These calculated values have been blurred a little, so none is exact

compound; space group; case; method; ε(0/-1) referenced to the valence band edge [eV]
β-Si3N4; P63/m; Hf_Si substitution; approximate HSE06; 4.7